{"compound": "TaN contact to AlGaN₂ (0001̄)", "method": "ML-DFT (r2SCAN)", "energy per unit interface area [J/m²]": -1.24}